{"compound": "Sc₈Cu₂Al", "space_group": "#12", "method": "ML-r2SCAN", "electron-phonon resistivity at 300 K [uOhm cm]": 137}
{"compound": "film of TiNi on O-terminated diamond(111)", "method": "ML-r2SCAN", "interface energy E_int [J m-2]": -6.6}
{"compound": "(331) VTe surface", "space_group": "#225", "system": "from the bulk band edges", "method": "ML-HSE06", "ionization energy [eV]": 4.9}
{"compound": "(001) Cd₂SbBr surface", "space_group": "#122", "method": "ML-r2SCAN", "ionization energy [eV]": 5.3}